Estimates from a network trained on simulations for real and hypothetical materials (not first-principles results).

Zn2Be8Se7S3 (P2, No. 3) by ML-HSE06 → predicted band gap 3.7 eV